Estimated by a model fitted to DFT

## Ta(100) with a HfTe₃(001) overlayer
ML-r2SCAN+rVV10 results
separation work: 2.6 J/m^2

## hexagonal Co(0001) with a TaAs₂(101̄) overlayer
ML-r2SCAN+rVV10 results
separation work: 2.5 J/m^2

## rhombohedral CuAlO₂(011̄2) with a Mg₂NF(001) overlayer
ML-r2SCAN+rVV10 results
separation work: 1.4 J/m^2

## Cmcm TiSi2(010) on P6/mmm YSi2(10-10)
ML-r2SCAN+rVV10 results
separation work: 2.5 J/m^2

## Fm-3m ScS(100) on F-43m ZnS(100)
ML-r2SCAN+rVV10 results
remark: this method failed a lab check: work of separation
separation work: 1.2 J/m^2

## Ca₂PI(101̄4) with a SrPd₂(100) overlayer
ML-r2SCAN+rVV10 results
remark: this method failed a lab check: work of separation
separation work: 1.2 J/m^2

## Immm V3B4(001) on P-3m1 CaZn2As2(0001)
ML-r2SCAN+rVV10 results
remark: this method failed a lab check: work of separation
separation work: 2.5 J/m^2

## F-43m BP(100) on I-42d AgInSe2(101)
ML-r2SCAN+rVV10 results
separation work: 1.9 J/m^2

## Fd-3m YIr2(110) on I4/mmm NbPd3(101)
ML-r2SCAN+rVV10 results
separation work: 5.1 J/m^2

## R-3m HgIn(01-12) on P4/mmm K2PtCl4(001)
ML-r2SCAN+rVV10 results
remark: this method failed a lab check: work of separation
separation work: 0.3 J/m^2

## ScAs(100) with a TiW(100) [bcc (100)] overlayer
ML-r2SCAN+rVV10 results
separation work: 2.2 J/m^2

## Fm-3m Cs2TeBr6(100) on I4/mmm Ba2ZrS4(001)
ML-r2SCAN+rVV10 results
separation work: 0.2 J/m^2

## Ta₂N(101̄0) with a Ta₂Ni(110) overlayer
ML-r2SCAN+rVV10 results
separation work: 4.8 J/m^2